formula  functional  interfacial energy [J m⁻²]
nickel in contact with O-terminated diamond(111)  ML-r2SCAN  -2.1
thallium in contact with c-BN(001)  ML-r2SCAN  5.1
molybdenum sesquisulfide in contact with aluminum nitride (10-10)  ML-r2SCAN  2.0
Y$_3$Au$_2$ in contact with 6H-SiC(0001)  ML-r2SCAN  1.3
YRh on Si(110)  ML-r2SCAN  -0.3
Pd$_3$P in contact with 3C-SiC(100)  ML-r2SCAN  1.0
cobalt disilicide in contact with gallium nitride (000-1)  ML-r2SCAN  1.4
Pd$_2$Ge in contact with boron arsenide (001)  ML-r2SCAN  0.9